Values estimated by a neural network for known or invented materials:

We ran ML-r2SCAN + SOC on Pa3AgAu2Br14Cl in P-3m1, #164 and found that its conduction spin splitting is 0.0 meV.
We ran ML-r2SCAN on MnCoSb2 in P-3m1, #164 and found that its size of the spin polarisation at Fermi level is 38.3 %.